# Learned estimates of DFT results for known or invented materials (not simulated directly)

Formula & Space group & Case & Method & E_vac − E_VBM [eV] \\
\hline
tetragonal MoLiAgO₂F₄ & P4/nmm & (101) face, from the bulk band edges & ML-DFT-r2SCAN & 6.9 \\